BaSrCu$_4$V$_4$O$_{16}$ in I-42d; ML-r²SCAN; electron effective mass: 20 m0
SrAl$_4$Se$_7$ in Pmn2$_1$; ML-r2SCAN+rVV10; electron effective mass: 0.5 m0
K$_3$Sr$_2$NpO$_6$ in C2/m; ML-r²SCAN; electron effective mass: 17 m0
TlScGeO$_4$ in Pnma; ML-r²SCAN; electron effective mass: 0.9 m0
Ca$_3$V$_2$Mg$_3$O$_{12}$ in P-1; ML-r2SCAN+U; electron effective mass: 16 m0
AuAlS2 in Cmme; ML-r2SCAN+rVV10; electron effective mass: 0.4 m0
RbLaTeS in R3m; ML-r2SCAN+rVV10; electron effective mass: 0.7 m0
Ru$_{11}$ReO$_{48}$ in P1; ML-r2SCAN+rVV10; electron effective mass: 21 m0
ordered GaTe$_{0.5}$S$_{2.5}$ in P1; ML-r2SCAN+rVV10; electron effective mass: 0.9 m0
Se8H36Tc4O16P4 in P-1; ML-r2SCAN+rVV10; electron effective mass: 19 m0
In2SiS5 in Cmc21; ML-r²SCAN; electron effective mass: 0.3 m0
RbGe$_3$TaO$_9$ in P-6c2; ML-r²SCAN; electron effective mass: 0.6 m0